ML-r²SCAN+rVV10 gives the (210) face of cubic MgSe (magnesium selenide) (F-43m) a surface energy of 0.82 J/m2. ML-HSE06+SOC predicts that an AlSb0.9375P0.0625/Al0.5Ga0.5P0.625Sb0.375 heterostructure, strained to GaAs (001) (remark: this method failed a lab check) has a ΔEc (Al0.5Ga0.5P0.625Sb0.375 relative to AlP0.0625Sb0.9375) of 0.23 eV. ML-DFT-r2SCAN gives the (101) face of tetragonal InTaO4 (indium orthotantalate) (I41/amd) an ionization potential (IP) of 7.23 eV. ML-r²SCAN+rVV10 gives amorphous Si82B18 oxynitride with 42% N (remark: a learned potential made the glass) a formation energy per atom (E_form) of -2.00 eV per atom. ML-DFT-r2SCAN predicts that langbeinite-type Cs2Mg2Mo3O12 has a ΔHf of -2.44 eV per atom. ML-r²SCAN+rVV10 with HSE06 band edges predicts that a Cmcm FeAl6(001) contact to P42/nmc HfO2(101) (remark: this method failed a lab check) has a Schottky barrier height for electrons of 1.70 eV. ML-r²SCAN+rVV10 with HSE06 band edges predicts that P63/mmc WS2(0001) covered by P4/nmm PrOCl(001) (remark: 4f levels left out) has a ΔEv (PrOCl relative to WS2) of -2.57 eV. ML-r²SCANh predicts that Ba7Mo4O19 (C2/m) has an electronic part of the relative permittivity (εel) of 4.23. ML-DFT-r2SCAN predicts that amorphous As21S32Se47 (remark: a learned potential made the glass) has a static dielectric constant of 8.1. ML-r²SCAN+rVV10 predicts that amorphous Ge46Sb5Se31S18 (remark: a learned potential made the glass) has a formation energy per atom (E_form) of -0.12 eV per atom. ML-HSE06+SOC gives a Ga0.5In0.5P/ZnSe heterostructure, strained to GaAs0.6875Sb0.3125 (001) (remark: this method failed a lab check) a ΔEv (In0.5Ga0.5P relative to ZnSe) of 0.41 eV. ML-PBE0 predicts that Ca3ZnTi8F40 (Cm) has an electronic part of the relative permittivity (εel) of 2.08. ML-DFT-r2SCAN gives tetragonal Sr2PdAlO6 (I4/m) a ΔHf of -2.26 eV per atom. ML-r²SCAN+rVV10 gives amorphous Si0.75Al0.17P0.08O1.955 (remark: a learned potential made the glass) a density ρ of 2.29 g/cm³. ML-r²SCAN, quasi-harmonic to first order gives LiAlS2 (I-42d) a direction-averaged linear expansion coefficient αL(300 K) computed with the r2SCAN functional of 9.2 ppm/°C. ML-r²SCAN+rVV10 gives amorphous Ge19Ag20Ti37Se24 (remark: a learned potential made the glass) a Young's modulus of 71 GPa. ML-PBE0 gives tetragonal La2NbO6 (P42/mnm) a predicted bandgap of 0.48 eV. ML-r²SCAN+rVV10 with HSE06 band edges gives Sr replacing Ag (Sr_Ag) in tetragonal AgBi2AsTe2 (I-4m2) (remark: further charges may be stable) an E(1+/0) - E_VBM of 0.35 eV. ML-r²SCAN with HSE06 band edges predicts that In replacing vanadium (In_V) in orthorhombic MgV2O6 (magnesium metavanadate) (Pbcn) (remark: further charges may be stable) has an E(0/1-) - E_VBM of 1.32 eV. ML-r²SCAN+rVV10 predicts that hexagonal Cs2Ag12Te7 (P63/m) has a CBM effective mass of 0.150 m₀. ML-r²SCAN+rVV10 predicts that ML SnO in contact with RuAl(110) has a Wad (unrelaxed) of 2.01 J/m2. ML-DFT-r2SCAN predicts that the (110) face of orthorhombic La4Pt2Bi (Cmcm) has a surface energy of 0.77 J/m2. ML-DFT-r2SCAN gives the (11-20) surface of Cd2TeSe (R3m) an ionization potential (IP) of 5.66 eV. ML-r²SCAN+rVV10 predicts that amorphous B0.72Hf0.18Nb0.1O1.69 (remark: a learned potential made the glass) has a Young's modulus of 54 GPa.